# Estimates from a network trained on simulations for possibly hypothetical materials

* Ge(110) with a PtAl2 overlayer: ML-r²SCAN with HSE06 band edges (remark: this method failed a lab check) Schottky barrier height for electrons 0.65 eV
* Ta(111)/ML antimonene junction: ML-r²SCAN+rVV10 with HSE06 band edges (remark: this method failed a lab check) Schottky barrier height for electrons 1.21 eV
* Si0.61Mg0.22Y0.17O0.919N0.517 glass: ML-r²SCAN (remark: a learned potential made the glass) energy of formation (E_form) -2.36 eV/atom
* Ca4Mg(CN2)4F2 (P21/c), F migration by the vacancy mechanism, charge: -1, path: the easiest: ML-r²SCAN on a learned potential's paths migration barrier 1.89 eV
* Ba2CaB6O12 (R-3, #148): ML-r²SCAN high-frequency dielectric constant 2.74
* BaSrAs4Ir2Ru2 (I-4m2, #119): ML-r²SCAN plasma frequency 3.23 eV
* Y2RuGa (P4/mmm, #123), (212) facet: ML-r²SCAN vacuum work function 3.22 eV
* Cu2GaBTe4 (I-4, #82): ML-HSE06 estimated band-gap energy 1.57 eV
* BaNbO2N (P31, #144), (10-11) facet: ML-r²SCAN+rVV10 γ_surf 1.35 J/m2
* InAs(110) with a ScCu2Ga overlayer: ML-r²SCAN with HSE06 band edges (remark: this method failed a lab check) Schottky barrier height for electrons -0.65 eV
* polar orthorhombic hafnia-structured ZrO2(210) covered by Al3Sc(111): ML-r²SCAN+rVV10 (remark: this method failed a lab check) work of separation (WoS) 1.28 J/m2
* La2AgF8 (C2/m, #12): ML-r²SCAN hole effective mass 11.8 m₀
* LuAl2PO7 (C2221, #20): ML-r²SCAN hole effective mass 3.8 m₀
* In0.5Al0.5As0.5625Sb0.4375/GaSb interface, pseudomorphic on GaSb(110): ML-HSE06 with spin–orbit coupling (remark: this method failed a lab check) valence band offset ΔE_v (positive if lower in GaSb) -0.53 eV
* Zn2GaFe5 (Cm, #8), (20-1) facet: ML-RPBE γ_surf 1.39 J/m2
* c-BN(110) with a CuAl overlayer: ML-r²SCAN with HSE06 band edges (remark: this method failed a lab check) Schottky barrier height for electrons 2.56 eV
* Li4In6Se11 (C2, #5): ML-HSE06 estimated band-gap energy 2.18 eV
* MgIrO3 (P6322, #182): ML-r²SCAN formation energy per atom -1.59 eV/atom
* HfY4C4 (I4/m, #87), (001) facet: ML-r²SCAN r²SCAN ΔE_ads(F) -2.59 eV
* PbNb gate on amorphous Al2O3: ML-r²SCAN (remark: a learned potential made the glass) work of adhesion W_ad for rigid separation 0.26 J/m2
* Na4NiPtO4 (Pmmm, #47): ML-r²SCANh formation energy per atom -1.33 eV/atom
* Si12Sb9Se17S62 glass: ML-r²SCAN+D3 (remark: a learned potential made the glass) energy of formation (E_form) -0.20 eV/atom
* PbTe(100)/Si(100) heterointerface: ML-r²SCAN+rVV10 with HSE06 band edges valence band offset ΔE_v (positive if lower in Si) -0.01 eV
* SrY2Si6 (P6/mmm, #191): ML-r²SCAN formation energy per atom -0.45 eV/atom
* W0.79Te0.21O1.574N0.811 glass: ML-r²SCAN+rVV10 (remark: a learned potential made the glass) formation energy relative to the pure elements -1.59 eV/atom
* (Ta2O5)0.415(GeO2)0.308(Al2O3)0.123(TiO2)0.154 glass: ML-r²SCAN (remark: a learned potential made the glass) static dielectric constant 13.8
* CsTaAl2Mo3H6N10 (P21/c, #14): ML-r²SCAN+rVV10 estimated band-gap energy 0.54 eV
* Sc3S4 (Cmmm, #65): ML-r²SCAN modulus of elasticity in shear 55 GPa
* LiAg7Hf4(PO4)8 (P1, #1): ML-r²SCAN hole effective mass 15.9 m₀
* InGaN (In fraction 0.125)/GaSb interface, pseudomorphic on AlN(0001): ML-HSE06 with spin–orbit coupling (remark: this method failed a lab check) conduction band offset ΔE_c (positive if lower in In0.125Ga0.875N) 0.10 eV
* Rb2NaSmCl6 (Fm-3m, #225): ML-r²SCAN+rVV10 average electron effective mass 1.73 m₀
* Re(0001)/ML SnS2 junction: ML-r²SCAN+rVV10 with HSE06 band edges (remark: this method failed a lab check) Schottky barrier height for electrons 0.83 eV